## tetragonal Ba₉Zn₄Te₇Se₆ (P-4)
ML-r²SCAN results
bulk modulus B_0: 35 GPa

## orthorhombic La₅RuZn₂ (Pbam)
ML-r²SCAN results
bulk modulus B_0: 42 GPa

## rhombohedral Cr₇Tc (R-3m)
ML-r²SCAN results
bulk modulus B_0: 127 GPa

## monoclinic Ba₃PtTiS₆ (Cc)
ML-r²SCAN results
bulk modulus B_0: 42 GPa

## cubic BaCu₃Ni₄O₁₂ (Im-3)
ML-r2SCAN+U results
bulk modulus B_0: 198 GPa

## ZnAl2Te2S2 (P1)
ML-r2SCAN+rVV10 results
bulk modulus B_0: 43 GPa

## monoclinic Y₆AgS₄ (C2/m)
ML-r²SCAN results
bulk modulus B_0: 79 GPa

## HfCr2Mo5 (I4/mmm)
ML-r²SCAN results
bulk modulus B_0: 212 GPa